Machine-learning estimates, not calculations

With estimated HSE06, we obtain for phosphorus in place of one oxygen atom next to a vacancy on the hafnium site in monoclinic HfO2 in P21/c (remark: shallow levels aren't counted) a ε(+1/-1) referenced to the valence band edge of 2.93 eV. Calculations on the W-on-Ga substitution as a nearest neighbour of an extra H atom between lattice sites in wurtzite GaN with ML-predicted HSE06 yield a binding energy (positive if they attract) (between neutral defects) of 1.85 eV. Calculations on a nearest-neighbor pair of a P atom occupying an O site and Cu substituting for La in hexagonal La2O3 with ML-HSE06 (remark: shallow levels aren't counted) yield a ε(+7/+5) referenced to the valence band edge of 0.65 eV. Calculations on the Cu interstitial directly beside the C_Al substitutional defect in sapphire (Al2O3) with ML-estimated HSE06 (remark: shallow levels aren't counted) yield a ε(+2/+1) − E_V of 4.04 eV. With ML-HSE06, we obtain for the Y_Si-Zr_Si complex in α-quartz SiO2 a binding energy (positive if they attract) (Y_Si(0) + Zr_Si(0) → Y_Si–Zr_Si(0)) of 0.42 eV. With ML-estimated HSE06, we obtain for a C_O substitution paired with strontium substituting for silicon in HfSiO4 in I41/amd a binding energy (positive if they attract) (Fermi level at the conduction band's bottom) of -1.8 eV. Calculations on the +3 state of interstitial Fe atoms in SiC (4H) with estimated r2SCAN yield a kinetic barrier to long-range diffusion of 2.78 eV. With ML-estimated HSE06, we obtain for Mo at a Ga site next to interstitial Ni in 3C-GaP a binding energy of the pair in charge state +1 of 0.28 eV.